Calculated results with some random noise added

Compound  System  Theory  Remark  Binding energy of the neutral pair [eV]
monoclinic HfO2  nearest-neighbor pair of an extra, interstitial F atom and Nb replacing a Hf atom  approximate HSE06  Nb_Hf–F_i can rearrange into a lower defect; the host may rearrange around F_i(0); F_i can rearrange into a lower defect  2.87